ML-r2SCAN predicts that ScTi₂Ir₉(110) [P4/mmm] has a work function Φ of 4.48 eV.

ML-r2SCAN predicts that ZrMoGe₂ [P4/nmm] has an ωp of 3.38 eV.

ML-r²SCAN+rVV10 predicts that the Cu_Mn–Mn_Cu double antisite in Cu₂MnSiSe₄ [I-42m] (charge: 0) has a formation energy of a pair of neighbouring anti-site defects of 0.23 eV.

ML-r2SCAN predicts that Ca₃Ag₁₁GeBi₃S₁₅ [Pc] has a bulk modulus B0 of 46.8 GPa.

ML-r2SCAN gives Ca₂ScRuO₆(010) [Pmn2₁] a specific surface energy of 1.35 J/m2.

ML-r²SCAN+rVV10 gives NH₄Ni(Ba₂O₄)₂·2H₂O [P6₂22] a shear modulus of 23.1 GPa.

ML-r2SCAN predicts that SrBa2Sc6O12 [I41/a] has an effective mass of electrons of 1.39 mₑ.

ML-r2SCAN predicts that Ag₅Ir₅Se₄S₆O₄₀ [Cc] has an effective hole mass of 11.4 mₑ.